Estimates for ideal, clean interfaces

Hf (0001)/Zr-terminated orthorhombic perovskite-type SrZrO$_{3}$ (010)
functional: ML-predicted r²SCAN+rVV10
remark: this method failed a lab check: a work of adhesion's change between two substrates
work of separation: 2.03 J/m²

Ti$_{3}$B$_{4}$ (001) (Immm) on top of GaN (10$\bar{1}$0) (P6$_{3}$mc)
functional: ML-predicted r²SCAN+rVV10
remark: this method failed a lab check: work of separation
work of separation: 2.56 J/m²

TaB (010) (Cmcm) on top of Bi (01$\bar{1}$2) (R$\bar{3}$m)
functional: ML-predicted r²SCAN+rVV10
work of separation: 2.86 J/m²

YB$_{2}$ (10$\bar{1}$1) (P6/mmm) on top of RuIn$_{3}$ (001) (P4$_{2}$/mnm)
functional: ML-predicted r²SCAN+rVV10
remark: this method failed a lab check: work of separation
work of separation: 2.08 J/m²

RuAl (110)/β-NaFeO2-type LiGaO$_{2}$ (010)
functional: ML-predicted r²SCAN+rVV10
remark: this method failed a lab check: a work of adhesion's change between two substrates
work of separation: 1.93 J/m²

Hf$_{5}$Te$_{4}$ (100) (I4/m) on top of KCl (110) (Fm$\bar{3}$m)
functional: ML-predicted r²SCAN+rVV10
remark: this method failed a lab check: work of separation
work of separation: 0.28 J/m²

Pnma Cr3C(011) on I4/mmm Sr3Ti2O7(001)
functional: ML-predicted r²SCAN+rVV10
remark: this method failed a lab check: work of separation
work of separation: 2.23 J/m²

Zr$_{5}$Te$_{4}$ (100) (I4/m) on top of YAlO$_{3}$ (100) (Pnma)
functional: ML-predicted r²SCAN+rVV10
remark: this method failed a lab check: work of separation
work of separation: 1.12 J/m²

Co$_{2}$AlSi$_{2}$ (01$\bar{1}$1) (P$\bar{3}$m1) on top of Mg$_{2}$Si (111) (Fm$\bar{3}$m)
functional: ML-predicted r²SCAN+rVV10
remark: this method failed a lab check: work of separation
work of separation: 1.33 J/m²

I222 Ag2BaSnSe4(001) on P-421m BaSe3(001)
functional: ML-predicted r²SCAN+rVV10
work of separation: 0.65 J/m²

YSi$_{2}$ (11$\bar{2}$0) (P6/mmm) on top of CoGe$_{2}$ (111) (Cmce)
functional: ML-predicted r²SCAN+rVV10
work of separation: 1.7 J/m²

Lu (10$\bar{1}$0) (P6$_{3}$/mmc) on top of Ba$_{2}$ZnAs$_{2}$ (010) (Ibam)
functional: ML-predicted r²SCAN+rVV10
remark: this method failed a lab check: work of separation
work of separation: 1.15 J/m²